Estimates for ideal, clean interfaces

With estimated r2SCAN+rVV10, we obtain for Ti3Ge(110) grown on Mo2C(010) an ideal work of separation of 5.3 J/m^2.
With estimated r2SCAN+rVV10, we obtain for ZrS2(0001) grown on Zr2N2S(0001) an ideal work of separation of 0.7 J/m^2.
With estimated r2SCAN+rVV10, we obtain for Ce(111)/TaN-terminated ε-TaN-structured TaN(0001) (remark: this method has passed no lab check, and failed one on pairs that react) an ideal work of separation of 3.7 J/m^2.
With estimated r2SCAN+rVV10, we obtain for Ti2C(100) grown on PdTe(10-10) an ideal work of separation of 2.2 J/m^2.
With estimated r2SCAN+rVV10, we obtain for Mo(100) grown on NbIr(101) an ideal work of separation of 4.6 J/m^2.
Calculations on Zr5Te6(11-20) grown on Ti5Si3(10-10) with estimated r2SCAN+rVV10 yield an ideal work of separation of 2.7 J/m^2.
Calculations on CuCl(100) grown on CaMg2As2(0001) with estimated r2SCAN+rVV10 yield an ideal work of separation of 1 J/m^2.
Calculations on TbZn(110) grown on Zr5Te6(11-20) with estimated r2SCAN+rVV10 yield an ideal work of separation of 1.8 J/m^2.
Calculations on Pa-3 MgSe2(100) on Fm-3m LiF(100) with estimated r2SCAN+rVV10 yield an ideal work of separation of 0.3 J/m^2.
Calculations on NbB(001) grown on AcOCl(001) with estimated r2SCAN+rVV10 (remark: this method failed a lab check: work of separation) yield an ideal work of separation of 0.9 J/m^2.
Calculations on TbAs(100) grown on CoGe(001) with estimated r2SCAN+rVV10 yield an ideal work of separation of 2.1 J/m^2.
Calculations on PdSb2(100) grown on Bi(01-12) with estimated r2SCAN+rVV10 yield an ideal work of separation of 1 J/m^2.
With estimated r2SCAN+rVV10, we obtain for Fd-3m LaNi2(111) on P63/mcm Hf5Si3(0001) an ideal work of separation of 3.3 J/m^2.
With estimated r2SCAN+rVV10, we obtain for MgAu(110) grown on Nb3B4(001) an ideal work of separation of 2.9 J/m^2.
Calculations on P63/mmc SrCuAs(10-12) on F-43m CdS(110) with estimated r2SCAN+rVV10 yield an ideal work of separation of 1.3 J/m^2.
With estimated r2SCAN+rVV10, we obtain for Pt6Si5(001) grown on Na(110) an ideal work of separation of 1.8 J/m^2.